# ML estimates for real and hypothetical materials

ML-r²SCAN+rVV10 run on cubic aluminum(110) grown on cubic iridium(110) finished: closest atomic contact across the interface = 2.4 angstrom
ML-r²SCAN+rVV10 run on cubic VRh3(100) grown on silica(110) (I-42d) finished: closest atomic contact across the interface = 1.9 angstrom
ML-r²SCAN+rVV10 run on orthorhombic gadolinium scandate (110) grown on tetragonal magnesium fluoride (110) finished: closest atomic contact across the interface = 2.0 angstrom
ML-r²SCAN+rVV10 run on cubic neodymium monoselenide (100) grown on rhombohedral lanthanum aluminate (01-12) finished: closest atomic contact across the interface = 2.3 angstrom
ML-r²SCAN+rVV10 run on orthorhombic zinc orthostannate (100) [spinel (110)] grown on tetragonal copper gallium telluride (110) finished: closest atomic contact across the interface = 1.9 angstrom
ML-r²SCAN+rVV10 run on orthorhombic calcium orthostannate (010) grown on cubic silicon(111) finished: closest atomic contact across the interface = 1.7 angstrom
ML-r²SCAN+rVV10 run on orthorhombic V3B4(001) grown on tetragonal hafnium oxide (100) finished: closest atomic contact across the interface = 1.9 angstrom
ML-r²SCAN+rVV10 run on titanium dioxide (100) (P4_2/mnm) grown on cubic Ca3PN(100), coincidence cell 3 finished: closest atomic contact across the interface = 1.9 angstrom
ML-r²SCAN+rVV10 run on hexagonal tantalum disilicide (10-11) grown on trigonal tellurium(10-10), coincidence cell 2 finished: closest atomic contact across the interface = 2.5 angstrom
ML-r²SCAN+rVV10 run on Fddd BaAu2P4(011) on P4mm BaTiO3(110) finished: closest atomic contact across the interface = 1.7 angstrom
ML-r²SCAN+rVV10 run on tetragonal tantalum tetratelluride (110) grown on tetragonal zinc antimonate (100) finished: closest atomic contact across the interface = 2.3 angstrom
ML-r²SCAN+rVV10 run on cubic iridium(111) grown on rhombohedral Ba2BiSbO6(01-12), coincidence cell 3 finished: closest atomic contact across the interface = 2.1 angstrom